At the ML-r2SCAN meta-GGA level, the (110) surface of Pt5Ge (Cmmm) shows a H adsorption energy (r2SCAN) of -0.56 eV.
According to an ML model of the study of adsorption in HSE06+D4 (starting from r2SCAN's structures), the (001) surface of orthorhombic SnAu₄Rh₄W₅ (#59) has an energy change on fluorine adsorption using the HSE06 hybrid functional with Grimme's D4 dispersion of 0.66 eV.
At the ML model of the study of adsorption in HSE06 (starting from r2SCAN's structures) level, the (001) surface of monoclinic Sc₅Se₅S₂ (#12) shows a ΔE_ads(OH) at the HSE06 level of -1.22 eV.
At the ML model of the study of adsorption in HSE06+D4 (starting from r2SCAN's structures) level, the (111) surface of tetragonal MoZn₂Zr (#123) shows a HSE06-D4 adsorption energy of CO of -2.58 eV.
According to ML-r2SCAN meta-GGA, the (010) surface of orthorhombic NbHf₂C₃ (#62) has an OH adsorption energy using the regularized-restored SCAN (r²SCAN) functional of -0.58 eV.
According to ML-r2SCAN meta-GGA, the (0001) surface of Y2Ga15Sc2 (R-3m) has a HCOO adsorption energy using the regularized-restored SCAN (r²SCAN) functional of -2.05 eV.
According to an ML model of the study of adsorption in HSE06+D4 (starting from r2SCAN's structures), the (110) surface of tetragonal Au₄CrTa (#123) has an energy change on fluorine adsorption using the HSE06 hybrid functional with Grimme's D4 dispersion of -1.51 eV.
According to an ML model of the study of adsorption in HSE06 (starting from r2SCAN's structures), the (001) surface of orthorhombic IrPt₂Nb (#63) has a ΔE_ads(CO) at the HSE06 level of -1.91 eV.
According to an ML model of the study of adsorption in HSE06+D4 (starting from r2SCAN's structures), the (0001) surface of trigonal AuNi₂ (#147) has a HSE06-D4 adsorption energy of CO of -0.72 eV.
According to ML-BEEF-vdW, on RPBE's structures, the (0001) surface of trigonal Be₄AgPt₅ (#157) has a BEEF-vdW adsorption energy of CO of -0.91 eV.
According to an ML model of the study of adsorption in HSE06 (starting from r2SCAN's structures), the (022̄1) surface of rhombohedral Lu₄Sr₃O₉ (#155) has a HSE06-calculated fluorine adsorption energy ΔE_F of -0.80 eV.
According to ML-RPBE, the (001) surface of monoclinic TaHfSc₂N₄ (#10) has a RPBE adsorption energy of N of 0.16 eV.